Compound & Space group & System & Method & Migration barrier [eV] \\
\hline
HgBTeS & #1 & Hg vacancy migration, ion charge: 2, path: the easiest & ML-r2SCAN+rVV10 on a learned potential's paths & 0.5 \\
BaY$_2$O$_4$ & #62 & O vacancy migration, ion charge: -2, path: the easiest & ML-r2SCAN on a learned potential's paths & 0.6 \\
Ba$_2$Al$_6$O$_{11}$ & #58 & Ba vacancy migration, ion charge: 2, path: the easiest & ML-r2SCAN on a learned potential's paths & 1.9 \\
Zr$_2$Sc$_3$Nb$_3$P$_{12}$O$_{48}$ & #146 & P vacancy migration, ion charge: 1, path: the easiest & ML-r2SCAN on a learned potential's paths & 2.3 \\